Machine-learning estimates for real and hypothetical materials:

With ML-HSE06, we obtain for an antimony-on-barium antisite defect in orthorhombic BaCd2Sb2 in No. 62 (remark: further charges may be stable) a transition level above valence band (0/-1) of 0.21 eV.
Calculations on Ga vacancy in BiGa2O6 in P1 with ML-HSE06 (remark: further charges may be stable) yield a transition level above valence band (0/-1) of 1.42 eV.